# Estimates from a network trained on simulations for possibly hypothetical materials (not calculations)

FrRbSeO3 (space group P-4)
functional: ML-r2SCAN
remark: without LO-TO splitting
top optical phonon: 785 cm-1